Rough figures, taken from calculations and perturbed at random

{"compound": "bixbyite Y2O3", "system": "nearest-neighbor pair of Ca substituting for Y and Ca in place of one Y atom", "method": "approximate HSE06", "binding energy, neutral complex from neutral partners [eV]": 0.49}
{"compound": "HfZrO4", "space_group": "Pc", "system": "Sr_Hf-Sr_Hf pair, an ordered alloy", "method": "approximate HSE06", "remark": "the host may rearrange around Sr_Hf–Sr_Hf(+1); a lower state of Sr_Hf–Sr_Hf(+1) may be missing; the host may rearrange around Sr_Hf–Sr_Hf(0)", "transition level above valence band (+1/0) [eV]": 0.84}
{"compound": "fcc Ir", "system": "Ta_Ir-V_Ir pair", "method": "approximate r2SCAN", "activation energy for migration (in all three dimensions) [eV]": 2.38}
{"compound": "α-Al2O3", "system": "nearest-neighbour configuration of F at a site normally held by O and an empty Al lattice site", "method": "approximate HSE06", "location of ε(-1/-2) above the valence band edge [eV]": 1.41}
{"compound": "cubic Sc2O3", "space_group": "Ia-3", "system": "Mg substituting for Sc directly beside Zr at a site normally held by Sc", "method": "approximate HSE06", "charge-neutral pair binding energy [eV]": 4.93}
{"compound": "monoclinic HfO2", "system": "nearest-neighbour pair of substitutional S on the O site and Ta occupying one Hf site", "method": "approximate HSE06", "remark": "S_O–Ta_Hf(+5) may not be converged; the host may rearrange around S_O–Ta_Hf(+5); a level of S_O–Ta_Hf may be missing", "location of ε(+5/+3) above the valence band edge [eV]": 1.2}
{"compound": "wurtzite AlN", "system": "Be_Al-Mg_Al complex", "method": "approximate HSE06", "E(-1/-2) − E_VBM [eV]": 1.67}
{"compound": "monoclinic ZrO2", "space_group": "P21/c", "system": "nearest-neighbour configuration of a single F interstitial and the Si_Zr substitutional defect", "method": "approximate HSE06", "remark": "some electrons of Si_Zr–F_i(-3) may be the host's own; Si_Zr–F_i can rearrange into a lower defect", "transition level below conduction band (-1/-3) [eV]": -0.11}
{"compound": "rhombohedral LaAlO3", "space_group": "R-3c", "system": "Si_Al-V_Al pair", "method": "approximate HSE06", "binding energy (positive if they attract) (Si_Al(+1) + v_Al(-3) → Si_Al–v_Al(-2)) [eV]": 0.88}
{"compound": "MoS2", "space_group": "P63/mmc", "system": "interstitial silver diffusion, bulk 2H, charge +1", "method": "approximate r2SCAN", "hopping barrier for long-range diffusion (within the (0 0 1) plane) [eV]": 0.5}
{"compound": "GaAs", "system": "S_As bound to a nearest-neighbour As vacancy carrying total charge -2, zinc-blende", "method": "approximate r2SCAN", "migration barrier (in all three dimensions) [eV]": 3.51}
{"compound": "wurtzite GaN", "space_group": "P63mc", "system": "nearest-neighbour configuration of O substituting for N and the Si-on-Ga substitution", "method": "approximate HSE06", "equilibrium binding energy at the valence band's top [eV]": -1.15}
{"compound": "zinc-blende InP", "system": "Zn on In's site next to a vacancy of In", "method": "approximate HSE06", "remark": "Zn_In–v_In can rearrange into a lower defect; v_In can rearrange into a lower defect", "stabilization energy of the pair in Zn_In(-1) + v_In(-2) → Zn_In–v_In(-3) [eV]": 0.05}
{"compound": "c-BN", "system": "C substituting for B next to Mg substituting for B", "method": "approximate HSE06", "pair binding energy for a Fermi level at the conduction band's bottom [eV]": -0.34}
{"compound": "diamond cubic Si", "space_group": "Fd-3m", "system": "In at a Si site next to a Si interstitial", "method": "approximate HSE06", "remark": "at or just beyond a band edge in HSE06", "position of the 0/-1 level above the VBM [eV]": 1.15}
{"compound": "fluorite-type CoSi2", "system": "B(Si) diffusing via V(Si)", "method": "approximate r2SCAN", "activation energy for migration (in all three dimensions) [eV]": 1.2}